At the ML-DFT-r2SCAN level, Ca3Pt4Ga4 (space group Immm) shows an average interband ε₂ between 800 and 2500 nm of 39.5. At the ML-DFT-r2SCAN level, SrMg2In6 (space group P6/mmm) shows an average interband ε₂ between 800 and 2500 nm of 52.4. At the ML-DFT-r2SCAN level, Si2TaTiSe4 (space group R-3m) shows an average interband ε₂ between 800 and 2500 nm of 13.2. According to ML-r²SCAN+rVV10, CsTa5W10SnSb2 (space group C2/m) has an average interband ε₂ between 800 and 2500 nm of 27.8. According to ML-DFT-r2SCAN, Zr3Sc3Ga3Ni3Pd2 (space group Cm) has an average interband ε₂ between 800 and 2500 nm of 33.8. According to ML-DFT-r2SCAN, Pt2RhNi (space group Fm-3m) has an average interband ε₂ between 800 and 2500 nm of 62.7. According to ML-DFT-r2SCAN, Mg3AuAs (space group P1) has an average interband ε₂ between 800 and 2500 nm of 25.3. According to ML-DFT-r2SCAN, MgMo3Ti4N8 (space group R-3m) has an average interband ε₂ between 800 and 2500 nm of 35.3.